Formula	Symmetry	System	Functional	Remark	Result
Zr-Mn-Fe-Rh compound Zr4Mn3Fe3Rh2	P-6m2	-	ML-r2SCAN	-	bulk modulus 128 GPa
C1 Hf1 O7 Sr3	Pmn21	-	ML-r2SCAN	-	heat of formation -2.97 eV atom⁻¹
Ca-Mn-In-Pb compound CaMnIn4Pb5	P3m1	-	ML-r2SCAN	-	heat of formation -0.09 eV atom⁻¹
calcium manganese aluminum sulfide (CaMnAl2S6)	C2/c	-	ML-r2SCAN	-	bulk modulus 63 GPa
Rh2HfIn	Fm-3m	-	ML-HSE06	-	predicted bandgap energy 0.00 eV
magnesium selenide (MgSe2)	Pa-3	Br-on-Se substitution (Br_Se), in the growth that favours it most	ML-r²SCAN with HSE06 band edges	further charges may be stable	defect formation energy E^f for a mid-gap Fermi level 1.32 eV
a-(HfO2)0.571(P2O5)0.15(B2O3)0.143(Ta2O5)0.136	-	-	ML-r2SCAN	a learned potential made the glass	static dielectric constant 10.6
In2 Ni5 S2 Si2 Te1	Imm2	(110) slab	ML-r²SCAN+rVV10	-	surface energy per unit area 0.82 J m⁻²
barium yttrium boride (BaYB12)	Fm-3m	(100) slab	ML-r2SCAN	-	meta-GGA (r2SCAN) adsorption energy for *F -3.00 eV
Ga3Hf electrode on a-HfO2, with 7 interfacial O atoms per nm²	-	-	ML-r2SCAN	a learned potential made the glass; this method failed a lab check	eWF 4.08 eV
Ca3 Fe2 Ga4 O14 Sr1	Cm	-	ML-HSE06	-	heat of formation -2.16 eV atom⁻¹
Ir1 Sb1 Te4	P1	-	ML-r²SCAN+rVV10	-	heat of formation -0.20 eV atom⁻¹
Ca2Ti2BiBrO7	Cmcm	(010) surface, from the bulk band edges	ML-r2SCAN	-	ionization energy 6.81 eV
Al5C3N(0001)/CaZn2As2(0001) heterostructure	-	-	ML-r²SCAN+rVV10 with HSE06 band edges	-	VBM of Al5C3N relative to CaZn2As2 -1.23 eV
Na7Co8O24	R32	(11-23) surface	ML-r²SCAN+rVV10	-	surface energy per unit area 0.80 J m⁻²
zinc nitride (Zn23N16)	P1	-	ML-r2SCAN	-	modulus of rigidity (G) 56 GPa
Ga2 Mn1 S4 Te4 Zn4	Pnma	-	ML-r²SCAN and r²SCAN+rVV10	-	electronic dielectric constant 6.94
monolayer MoSi2N4 on Os(10-10)	-	-	ML-r²SCAN+rVV10	-	energy per unit area to separate the interface into unrelaxed slabs 0.54 J m⁻²
In0.1875Ga0.8125As/Si0.71875Ge0.28125 heterostructure on Si0.75Ge0.25(001)	-	-	ML-HSE06 with spin–orbit coupling	this method failed a lab check	VBM of In0.1875Ga0.8125As relative to Si0.71875Ge0.28125 0.30 eV
KTa0.5Nb0.5O3/PbZr0.25Ge0.75O3 heterostructure on SrTiO3(001)	-	-	an ML model of a dielectric-dependent hybrid with spin–orbit coupling	this method failed a lab check	VBM of KTa0.5Nb0.5O3 relative to PbZr0.25Ge0.75O3 -0.90 eV
Ba3 P2 Se8	P21/c	N-on-Se substitution (N_Se)	ML-r²SCAN+rVV10 with HSE06 band edges	further charges may be stable	(0/−1) level relative to the valence band maximum 0.58 eV
rhodium germanide (RhGe2)	C2/m	-	ML-r2SCAN	-	bulk modulus 139 GPa
K(110) on SiO2(101) (α-cristobalite structure)	-	-	ML-r²SCAN+rVV10	this method failed a lab check	interface separation energy 0.22 J m⁻²
lanthanum nickel boride (LaNi4B)	P6/mmm	-	ML-r2SCAN	-	ρ(300 K) 24.0 micro-ohm cm
PtSn4	I4/mmm	(107) surface	ML-r²SCAN+rVV10	-	work function 4.33 eV
hexagonal Co(10-10)/K2MgH4(001)	-	-	ML-r²SCAN+rVV10	this method failed a lab check	work of separation per unit area 0.90 J m⁻²
Tb2Zr2GeSbCO	P4mm	-	ML-PBEsol	-	ρ(300 K) 37.4 micro-ohm cm
Cr2 Ge1 N1	P63/mmc	(10-10) slab	ML-PBEsol	-	work function 4.18 eV
In0.125Ga0.875As0.8125P0.1875/Al0.375Ga0.625P0.6875Sb0.3125 on GaAs(110)	-	-	ML-HSE06 with spin–orbit coupling	this method failed a lab check	CBM of Al0.375Ga0.625P0.6875Sb0.3125 relative to In0.125Ga0.875As0.8125P0.1875 0.22 eV
C20H36Cl2MnN12O8	P-1	-	ML-r²SCAN+rVV10	-	mh* 29.5 mₑ
thallium silver aluminum sulfide (TlAg2AlS4)	I-42m	-	an ML model of an optimally tuned hybrid with spin-orbit coupling	-	predicted bandgap energy 1.45 eV
Ag1 Ge2 P1 Se4	I-42m	at 300 K	ML-r2SCAN	-	isotopically pure κph 0.62 W/(m K)